| Formula | Space group | System | Method | Remark | Result |
|---|---|---|---|---|---|
| Pd (111)/N-terminated TaN (11−21) (ε-TaN type) interface | - | - | ML-r2SCAN+rVV10 | this method failed a lab check | interfacial work of separation 3.15 J/m^2 |
| ZrTiNiO5 | R32 | Ni and Ti on each other's sites, charge: 0 | ML-r2SCAN+U | - | close anti-site pair energy 0.76 eV |
| Lu on amorphous ZrO2 | - | - | ML-DFT (r2SCAN) | a learned potential made the glass | unrelaxed Wad 5.23 J/m^2 |
| Hg3WO4 | C2/c | - | ML-r2SCAN+U | - | E_f -1.24 eV/atom |